Surrogate-model predictions

Within ML-estimated hybrid DFT (HSE06), Fe at the Hf position adjacent to a H interstitial (Fe(Hf)–H(i)) in monoclinic ordered Hf0.5Zr0.5O2 in Pc, #7 (ordered alloy structure) (remark: shallow levels aren't counted) is found to have a transition level above valence band (-4/-5) of 5.48 eV.
Within ML-hybrid DFT (HSE06), Sr at the Ga position adjacent to a F interstitial (Sr(Ga)–F(i)) in wurtzite GaN is found to have a binding energy (positive if they attract) (Sr_Ga(-1) + F_i(0) → Sr_Ga–F_i(-1)) of 0.98 eV.
Within surrogate hybrid DFT (HSE06), Se on As's site next to Zn on B's site in cubic BAs is found to have a binding energy (positive if they attract) (between neutral defects) of 2.84 eV.
Within estimated hybrid DFT (HSE06), La at the In position adjacent to the As vacancy (La(In)–V(As)) in CuAu-I ordered In0.5Ga0.5As (ordered alloy structure) is found to have a binding energy (positive if they attract) (La_In(0) + v_As(+1) → La_In–v_As(+1)) of 0.38 eV.
Hf on Y's site next to Sn on Y's site in cubic Y2O3 in Ia-3 was studied in ML-hybrid DFT (HSE06) (remark: shallow levels aren't counted), where its transition level above valence band (0/-1) equals 5.08 eV.
Within estimated hybrid DFT (HSE06), interstitial H next to interstitial K in alpha-Al2O3 in R-3c is found to have a binding energy (positive if they attract) (H_i(+1) + K_i(+1) → H_i–K_i(+2)) of -0.1 eV.
Within ML-estimated hybrid DFT (HSE06), Mn at the Zn position adjacent to a H interstitial (Mn(Zn)–H(i)) in wurtzite ZnO is found to have a binding energy (positive if they attract) (between neutral defects) of 0.2 eV.
Within ML-predicted hybrid DFT (HSE06), vacancy-mediated Mn diffusion on the In sublattice in cubic In2O3 in Ia-3, #206 (bixbyite, q=-1) is found to have a migration barrier of 2.68 eV.
Ag at the Zn position adjacent to In at the Zn position (Ag(Zn)–In(Zn)) in zinc-blende ZnS was studied in surrogate hybrid DFT (HSE06), where its binding energy (positive if they attract) (between neutral defects) equals 3.05 eV.
Pd at a substitutional site adjacent to Pd at a substitutional site (Pd(Si)–Pd(Si)) in Si-I was studied in ML-predicted hybrid DFT (HSE06), where its binding energy (positive if they attract) (Pd_Si(-1) + Pd_Si(-1) → Pd_Si–Pd_Si(-2)) equals 1.04 eV.
Si at the Sn position adjacent to a H interstitial (Si(Sn)–H(i)) in cassiterite (SnO2) was studied in ML-predicted hybrid DFT (HSE06) (remark: shallow levels aren't counted), where its transition level above valence band (+2/+1) equals 0.01 eV.
Within ML-hybrid DFT (HSE06), Si at the Al position adjacent to Sr at the Al position (Si(Al)–Sr(Al)) in wurtzite AlN (remark: shallow levels aren't counted) is found to have a transition level above valence band (+2/+1) of 0.28 eV.
N at the O position adjacent to a native O interstitial (N(O)–O(i)) in β-Ga2O3 in C2/m, #12 was studied in ML-hybrid DFT (HSE06) (remark: shallow levels aren't counted), where its transition level below conduction band (+3/+2) equals 2.95 eV.
Within ML-estimated hybrid DFT (HSE06), F at the O position adjacent to a Li interstitial (F(O)–Li(i)) in m-ZrO2 is found to have a binding energy (positive if they attract) (F_O(0) + Li_i(0) → F_O–Li_i(0)) of 0.37 eV.
Si migration by the interstitial mechanism in LiTaO3 in R3c (rhombohedral, charge 0) was studied in surrogate hybrid DFT (HSE06), where its migration barrier equals 1.11 eV.
C at the O position adjacent to Hf at the Ce position (C(O)–Hf(Ce)) in ceria (CeO2) was studied in ML-hybrid DFT (HSE06) (remark: shallow levels aren't counted), where its transition level above valence band (+6/+4) equals 1.88 eV.